Properties predicted by machine learning

Calculations on SnSe₅ in C2/m, No. 12 with ML-r2SCAN+rVV10 shifted to the HSE06 gap yield an α_dir(589 nm) of 37 per μm.
With ML-r2SCAN meta-GGA, we obtain for Ag₂MnS₂O₇ in C2/c, No. 15 a minimum lattice thermal conductivity κ_min of 0.80 W/m·K.
Calculations on Cs₄Hf₃Ag₄SnO₁₂ in Cmcm, No. 63 with ML-r2SCAN meta-GGA yield a density of states effective mass of holes of 4 m_0.
With ML-r2SCAN+rVV10, we obtain for TlAsBr₆ in C2/m, No. 12 a density of states effective mass of holes of 3.6 m_0.
With ML-r2SCAN+rVV10, we obtain for Ge₅OTe₄ in P6₃/mmc, No. 194 a cell volume per atom of 24 Å^3/atom.
With ML-r2SCAN meta-GGA, we obtain for HfO(SO₄) in C2/c, No. 15 a zero-point energy (ZPE) of 90 meV/atom.
With ML-r2SCAN+rVV10 with HSE06 band edges, we obtain for Cmce KO(110) on Pm-3m Ca3SnO(110) an electron barrier from Ca₃SnO into KO of 0.4 eV.
With ML-r2SCAN meta-GGA, we obtain for KAu₃Ge₂ in Cmcm, No. 63 an inverse volume compressibility of 62 GPa.